Values estimated by a neural network for known or invented materials

[ML-HSE06 + spin-orbit coupling] interface of In0.3125Ga0.6875As0.75Sb0.25 with AlGaSb (Al fraction 0.375), coherently strained to (001)-oriented InP (remark: this method failed a lab check): conduction band discontinuity ΔE_c (positive if higher in the second layer) = 0.76 eV
[ML-r²SCAN, from the Fermi surface] Sc2RuAu (Fm-3m): direction-averaged plasma frequency = 5.69 eV